Machine-learning estimates, not calculations

surrogate r²SCAN+rVV10 predicts that bcc W (111) on top of hexagonal PbI2 (0001) [4H polytype] (remark: this method failed a lab check: work of separation) has a work of separation of 0.75 J/m².
surrogate r²SCAN+rVV10 predicts that orthorhombic Nb2C (100) on top of B27-TiB (101) has a work of separation of 5.65 J/m².
surrogate r²SCAN+rVV10 predicts that cubic ScS (100) on top of cubic AgBr (100) (remark: this method failed a lab check: work of separation) has a work of separation of 1.04 J/m².
surrogate r²SCAN+rVV10 predicts that Fd-3m YIr2(100) on Fm-3m LiBr(100) (remark: this method failed a lab check: work of separation) has a work of separation of 0.69 J/m².
surrogate r²SCAN+rVV10 gives Pm-3m MgAu(110) on Fm-3m Ag(100) a work of separation of 1.98 J/m².
surrogate r²SCAN+rVV10 gives rhombohedral Ti5Al2C3 (0001) on top of L12 VRh3 (100) a work of separation of 5.33 J/m².
surrogate r²SCAN+rVV10 gives tetragonal Ga2AsP (100) [zincblende (110)] on top of orthorhombic CaTiO3 (010) a work of separation of 0.63 J/m².
surrogate r²SCAN+rVV10 predicts that F-43m GaN(110) on Fm-3m CaF2(110) has a work of separation of 0.84 J/m².
surrogate r²SCAN+rVV10 gives tetragonal Zr9S2 (001) on top of tetragonal Nb4N5 (001) a work of separation of 3.52 J/m².
surrogate r²SCAN+rVV10 predicts that hexagonal MnSb (10-10) on top of cubic Mo3Ge (100) has a work of separation of 2.89 J/m².
surrogate r²SCAN+rVV10 predicts that cubic ScS (100) on top of trigonal CaCd2As2 (0001) (remark: this method failed a lab check: work of separation) has a work of separation of 0.77 J/m².
surrogate r²SCAN+rVV10 gives Fm-3m Ag(100) on P63/mmc LaSeF(10-14) (remark: this method failed a lab check: work of separation) a work of separation of 0.86 J/m².
surrogate r²SCAN+rVV10 predicts that tetragonal Ta4N5 (001) on top of tetragonal Zr2Si (001) has a work of separation of 3.98 J/m².
surrogate r²SCAN+rVV10 predicts that orthorhombic Ca3VN3 (100) on top of chalcopyrite CuBS2 (101) has a work of separation of 1.41 J/m².
surrogate r²SCAN+rVV10 gives hexagonal La (0001) on top of bcc Mo (111) a work of separation of 3.15 J/m².
surrogate r²SCAN+rVV10 predicts that cubic LaSb (100) on top of ε-Cu15Si4 (100) has a work of separation of 1.77 J/m².